Formula & Space group & Theory & Result \\
\hline
1L-SnS/AuAl$_{2}$ (111) & - & ML-r2SCAN+rVV10 & unrelaxed work of separation 1.16 J/m² \\
Ba24RuMo7O48 & P-1 & ML-DFT-HSE06 & predicted band gap 1.55 eV \\